Learned estimates of DFT results for known or invented materials (not first-principles results).

We ran ML-r²SCANh on CuIn2S3Cl in R-3m and found that its ε(0) is 11.8.
We ran ML-r2SCAN meta-GGA on Sm10Ni4Pt6In6Sb3Te in P1 and found that its bulk modulus B is 93 GPa.
We ran ML-r²SCAN+rVV10 on the NiTe2/1L-PdSe2 contact and found that its unrelaxed interfacial cleavage energy is 0.32 J m-2.
We ran ML-r2SCAN meta-GGA on a neutral Sr monovacancy (V_Sr) in Sr2Sc2O5 in I222 (Sr-rich conditions) and found that its energy of formation is 7.99 eV.
When Pd2Ga/GaN(0001) is calculated with ML-r²SCAN with HSE06 band edges (remark: this method failed a lab check), the ΦBn is 1.10 eV.
When bilayer SiAs2Te6 is calculated with ML-r²SCAN+rVV10 (remark: this method failed a lab check), the W_sep is 0.339 J m-2.
When SrLa5Te6 in C2/m is calculated with ML-r²SCAN+rVV10, the predicted bandgap is 0.00 eV.
We ran ML-r2SCAN meta-GGA on ZnTi6N4 in R-3m and found that its resistivity ρ at 300 K is 57 μΩ·cm.